According to ML-r2SCAN+rVV10, bilayer TiTaS4 (remark: this method failed a lab check) has a separation energy per unit area of 0.339 J m-2.
At the ML-r2SCAN+rVV10 level, germanium disulfide (001) (P2_1/c) with a Si3Ge(210) (P-4m2) [diamond structure (310)] overlayer (remark: this method failed a lab check) shows a work of separation per unit area of 0.70 J m-2.
At the ML-r2SCAN+rVV10 level, the tellurium–molybdenum anti-site defect pair in trigonal MoAs2Te2 (space group P3m1) (charge: 0) shows a site-exchange energy for two neighboring atoms of 4.69 eV.
At the ML-r2SCAN+rVV10 level, triclinic C7H8CuIBr2O2 (space group P-1) shows an effective mass of electrons of 4.9 m0.
According to ML-r2SCAN+rVV10, amorphous Co51La38Pb11 oxide (remark: a learned potential made the glass) has a mass density of 6.37 g/cc.
At the ML-r2SCAN meta-GGA level, cubic Sc2O (space group Fd-3m) shows an intrinsic resistivity at 300 K of 81 μΩ-cm.
At the ML-r2SCAN+rVV10 with HSE06 band edges level, Ga vacancy in GaO2 (space group P1) (remark: further charges may be stable) shows a transition level ε(0/1-) measured from the VBM of 1.56 eV.
According to ML-HSE06 hybrid DFT, Ga15Sn8PO32 (space group P1) has a predicted energy band gap of 2.95 eV.